Estimated by a model fitted to DFT

Formula, Theory, Remark, Work of separation [J/m²]
cubic KHgF3(110)/trigonal BeF2(10-11) junction, ML-predicted r²SCAN+rVV10, -, 1.2
R-3m MoB2(10-11) on P63/mmc InSe(0001), ML-predicted r²SCAN+rVV10, this method failed a lab check: work of separation, 1.2
cubic Fe(111)/cubic GaP(110) junction, ML-predicted r²SCAN+rVV10, this method failed a lab check: work of separation, 2.7
cubic Ir(111)/hexagonal Nb2GaC(0001) junction, ML-predicted r²SCAN+rVV10, -, 6.2
P63/mmc Cd(10-10) on R-3m SrSn2As2(0001), ML-predicted r²SCAN+rVV10, -, 0.6
γ-Ni(110)/tetragonal Pt3Ge(211) junction, ML-predicted r²SCAN+rVV10, -, 3.8
cubic LaSb(100)/tetragonal Nb5Si3(100) junction, ML-predicted r²SCAN+rVV10, -, 2.1
hexagonal ZnO(11-20)/tetragonal Cs2HgO2(110) junction, ML-predicted r²SCAN+rVV10, -, 0.7
orthorhombic CaTi2O4(010)/cubic LaNi2(111) junction, ML-predicted r²SCAN+rVV10, -, 2
Pm-3n V3Sn(110) on P3221 SiO2(01-11), ML-predicted r²SCAN+rVV10, this method failed a lab check: work of separation, 2.6
body-centered cubic Nb(110)/orthorhombic Bi2TeO5(100) junction, ML-predicted r²SCAN+rVV10, this method failed a lab check: work of separation, 3.4
half-Heusler LiAlSi(110)/cuprite Cu2O(110) junction, ML-predicted r²SCAN+rVV10, -, 2.1
Cmcm ZrGe2(021) on Fm-3m Co2FeAl(110), ML-predicted r²SCAN+rVV10, -, 2.8
I41/a BaMoO4(101) on I41/amd ScVO4(110), ML-predicted r²SCAN+rVV10, -, 0.6
P63/mmc Hf(0001) on Immm Sr2PdO3(001), ML-predicted r²SCAN+rVV10, this method failed a lab check: work of separation, 1.9
oP10-CrB4(100)/tetragonal ThOS(001) junction, ML-predicted r²SCAN+rVV10, this method failed a lab check: work of separation, 2.4
tetragonal Pt3Ge(112)/tetragonal FePt(100) junction, ML-predicted r²SCAN+rVV10, -, 3.9
anti-ThCr2Si2-type Gd2BiO2(101)/hexagonal Ti(10-11) junction, ML-predicted r²SCAN+rVV10, -, 2.8
Ce(111) on B-ended ZrB2(0001) (aluminium diboride structure), ML-predicted r²SCAN+rVV10, "this method has passed no lab check, and failed one on pairs that react", 5.7
Cmmm BiTi8O7(010) on P-3m1 La2O3(0001), ML-predicted r²SCAN+rVV10, this method failed a lab check: work of separation, 1.4
rhombohedral As(0001)/cubic BAs(111)A junction, ML-predicted r²SCAN+rVV10, this method failed a lab check: work of separation, 1.3
hexagonal AuSn(0001)/tetragonal TiGa3(001) junction, ML-predicted r²SCAN+rVV10, -, 2.6
orthorhombic Fe3C(010)/fluorite-type PtIn2(111) junction, ML-predicted r²SCAN+rVV10, -, 2.6
bct In(101)/orthorhombic YGe3(001) junction, ML-predicted r²SCAN+rVV10, -, 1.2